At the ML-r2SCAN meta-GGA level, a (10-10)-oriented NF3 surface (P63mc, #186) shows an E_surf of 0.0 J/m².
According to ML-r2SCAN+rVV10 with HSE06 band edges, Ru(10-11)/1L SnSe2 (remark: this method failed a lab check) has an n-type Schottky barrier of 0.4 eV.
At the ML-r2SCAN+rVV10 level, SnOF2 (I-43m, #217) (calculated at 300 K) shows an isotopically pure lattice thermal conductivity of 2.3 W m⁻¹ K⁻¹.
According to ML-r2SCAN+rVV10, Na4Ce3MnSe8 (R-3m, #166) has a ΔEf of -1.7 eV/atom.
At the ML-r2SCAN+rVV10 level, Li2SeBr6 (P-31m) shows a ΔEf of -0.9 eV/atom.
According to ML-r2SCAN+rVV10, MoP2(010) on hexagonal Si3N4(10-10) (remark: this method failed a lab check) has a work of interfacial separation of 1.7 J/m².
According to ML-r2SCAN+rVV10, La(001) on Nb-ended Nb2AlC(0001) (211 MAX structure) (remark: this method failed a lab check) has a work of separation (WoS) of 2.8 J/m².
At the ML-r2SCAN+D3 level, melt-quenched amorphous Si47Sb26Te15S12 (remark: a learned potential made the glass) shows a predicted band gap Eg excluding band-tail states of 1.3 eV.